All values below are estimates from a machine-learned model of what the named method would give, not calculations or measurements. Some random noise has been added.

Applied to an overlayer of In(101) on Al-ended V2AlC(0001) (211 MAX structure) with Cl at a dose of 7.7e14 cm^-2 at the buried interface (remark: not checked against measurements), estimated r2SCAN gives the work of separation (relaxed separated slabs minus the joined interface, per unit area, with the impurity on its preferred side) as about 0.1 J/m2.
For reference, the estimated r2SCAN+rVV10 relaxed separation energy per unit area for an overlayer of Al3Sc(111) on rutile-type IrO2(110) with 1.7e14 Cl atoms per square centimetre at the buried interface (remark: this method has passed no lab check, and failed one on pairs that react) is 3.26 J/m².
Estimated HSE06 predicts the defect binding energy (pair and separate parts all uncharged, positive means bound) for Mn occupying one Te site in the first coordination shell of the Na adatom in monolayer MoTe2 to be 1.70 eV.
At the estimated r2SCAN level, the energy of segregation (dopant at the optimal interface site minus dopant in the semiconductor) for S at an interstitial site at the interface of SiGe(001) with an overlayer of Er5Si3 (remark: an idealized interface) is about -6.6 eV.
The estimated r2SCAN value of the relaxed work of separation for Cu(111) on HfO2(-111) (baddeleyite structure) with 0.19 ML of O where the two meet (remark: not checked against measurements) is 1.2 J/m2.
The interfacial segregation energy for the C interstitial at the Hf (hcp)/Si(110) interface (remark: an idealized interface), according to estimated r2SCAN, is about -3.5 eV.
Based on estimated r2SCAN, the solute segregation energy (energy with the dopant at its preferred interface site less that with it in the semiconductor) for the ZrGe/Ge(111) interface with the Au interstitial (remark: an idealized interface) is estimated at -1.7 eV.
At the estimated r2SCAN level, the relaxed work of adhesion for Cu3Au(111) on C49-type TiSi2(111) with S at an areal density of 8.0 nm^-2 trapped beneath the film (remark: not checked against measurements) is 0.76 J/m².
Based on estimated HSE06, the total complex binding energy (summed formation energies of the neutral constituents minus that of the neutral cluster) for the vacancy-centred BeB2V cluster in silicon is estimated at 3.00 eV.
In the case of Ba(110) bonded to B-ended aluminium diboride-type VB2(0001) with N at 8.0 atoms per nm² in between (remark: this method has passed no lab check, and failed one on pairs that react), the work of separation (relaxed separated slabs minus the joined interface, per unit area, with the impurity on its preferred side) from estimated r2SCAN+rVV10 is 2.1 J/m2.
